Machine-learning estimates, not calculations

surrogate r2SCAN gives the interstitial Co atom with charge +2 in Sc2O3 (Ia-3) (bixbyite) a migration barrier of 1.43 eV.

estimated HSE06 predicts that B on Hf's site next to interstitial Be in monoclinic HfO2 (P21/c) has a binding energy of the pair in charge state -2 of 2.11 eV.

ML-predicted HSE06 gives As on Ga's site next to a vacancy of Ga in cubic GaAs a binding energy at E_F = the valence band's top of 0.72 eV.

ML-predicted HSE06 gives the Hf_Ga-Sc_Ga complex in beta-Ga2O3 a binding energy with pair and constituents neutral of 0.09 eV.

ML-estimated HSE06 gives C in place of one As atom next to O substituting for As in cubic BAs (remark: shallow levels aren't counted) a transition level above valence band (-1/-2) of 1.77 eV.

ML-HSE06 predicts that the 1NN complex of substitutional Cu on the In site with substitutional Li on the Ga site in CuAu-type InGaAs2 (an ordered alloy) has a charge-neutral pair binding energy of 0.53 eV.

estimated HSE06 predicts that Cr in interstitial configuration carrying total charge +3 in SiC (F-43m) (3C) has an energy barrier for diffusion (excluding formation) of 3.42 eV.

ML-estimated HSE06 predicts that substitutional beryllium on the indium sublattice next to a fluorine interstitial in bixbyite In2O3 (Ia-3) has a complex binding energy, Be_In(0) + F_i(-1) → Be_In–F_i(-1) of 0.58 eV.

ML-estimated HSE06 predicts that substitutional Sc on the Al sublattice beside substitutional As on the O sublattice in θ-Al2O3 has a binding energy (positive if they attract) (As_O(+2) + Sc_Al(0) → As_O–Sc_Al(+2)) of 0.38 eV.

estimated HSE06 gives an extra C atom between lattice sites adjacent to the Ga_Si substitutional defect in zinc-blende SiGe (an ordered alloy) a defect-pair binding energy for Ga_Si(-1) + C_i(+1) → Ga_Si–C_i(0) of 0.63 eV.

ML-r2SCAN gives Fe in interstitial configuration, q = 0 in C (diamond-cubic) a diffusion barrier of 1.88 eV.

ML-estimated HSE06 gives nitrogen replacing an oxygen atom next to zirconium substituting for zinc in wurtzite ZnO (remark: shallow levels aren't counted) a +2/+1 level relative to the VBM of 0.06 eV.

surrogate HSE06 predicts that Ca on Si's site next to Sn on Si's site in β-Si3N4 has a E_B (neutral) of 0.37 eV.

ML-predicted HSE06 predicts that C on the Hf site next to a Ti atom occupying a Hf site in HfSiO4 (I41/amd) has a binding energy (positive if they attract) (C_Hf(-1) + Ti_Hf(-1) → C_Hf–Ti_Hf(-2)) of 0.32 eV.

estimated r2SCAN predicts that Br_Ge with a neighbouring V_Ge in the -1 charge state in germanium has a migration energy of 1.21 eV.

ML-predicted HSE06 gives Si occupying one N site and a single Nb atom replacing Al side by side in wurtzite AlN (remark: shallow levels aren't counted) a position of the 0/-1 level above the VBM of 4.53 eV.

ML-estimated HSE06 gives the Sb interstitial in the +1 charge state in WS2 (bulk 2H) a migration energy of 1.06 eV.

ML-predicted HSE06 predicts that F at an O site paired with a N atom at an interstitial site in monoclinic ZrO2 has a binding energy (positive if they attract) (F_O(+1) + N_i(+2) → F_O–N_i(+3)) of -0.21 eV.

ML-HSE06 predicts that the As_O-H_i pair in α-quartz SiO2 (remark: shallow levels aren't counted) has a E(0/-2) − E_VBM of 6.9 eV.

ML-estimated HSE06 predicts that interstitial Cl beside Ga substituting for Ge in tetragonal GeO2 (remark: shallow levels aren't counted) has a transition level above valence band (+2/+1) of 0.02 eV.

surrogate HSE06 predicts that the B_Zn-Fe_Zn pair in zinc-blende ZnSe (F-43m) has a binding energy in the neutral charge state of 0.16 eV.

ML-estimated HSE06 gives a complex of indium replacing a boron atom and zirconium substituting for boron in c-BN a complex binding energy for total charge +1 of 0.02 eV.